{"formula": "Zn0.4375Cd0.5625Se/indium phosphide on InP(001)", "xc": "ML-HSE06 + SOC", "remark": "this method failed a lab check", "valence-band edge of Zn0.4375Cd0.5625Se above that of InP [eV]": -0.35}
{"formula": "monoclinic barium neptunium oxide (Ba2Np2O7)", "sg": "P2_1/m", "xc": "ML-DFT-r2SCAN", "remark": "without LO-TO splitting", "top zone-centre optical mode [cm⁻¹]": 708}
{"formula": "triclinic C13H15BrTe", "sg": "P-1", "xc": "ML-r²SCAN+rVV10", "electron effective mass m* [m_0]": 3.4}
{"formula": "rhodium(100)/ML tin monoxide", "xc": "ML-r²SCAN+rVV10", "work of separation without relaxation [J/m²]": 2.68}
{"formula": "monoclinic osmium gallium antimonide (Os2GaSb5)", "sg": "C2/m", "xc": "ML-r²SCAN+rVV10", "predicted band gap [eV]": 0.03}
{"formula": "tetragonal yttrium cadmium sulfide (Y2CdS4)", "sg": "I-4m2", "case": "Ni-for-Y substitution", "xc": "an ML model of the study of a defect (r²SCAN, against HSE06's band edges)", "remark": "further charges may be stable", "defect formation energy for a midgap Fermi level, minimized over the allowed atomic chemical potentials [eV]": 1.61}
{"formula": "monoclinic MnTiSiO5", "sg": "C2/c", "xc": "ML-r²SCAN+U", "compression modulus [GPa]": 156}
{"formula": "zircon-type zirconium silicate (100)/tetragonal mercuric iodide (001) heterojunction", "xc": "ML-r²SCAN+rVV10 with HSE06 band edges", "valence-band edge of ZrSiO4 above that of HgI2 [eV]": -2.53}